Cs4BaLiYI10 (Pm)
functional: ML-r²SCAN+rVV10 and r²SCAN
highest polar longitudinal optical phonon frequency: 250 cm^-1